# Neural-network predictions for possibly hypothetical materials (not first-principles results)

[ML-r2SCAN+rVV10 with HSE06 band edges] hexagonal WC (10-10) on pyrochlore Ca₂Nb₂O₇ (110) (remark: this method failed a lab check): electron Schottky barrier = 1.28 eV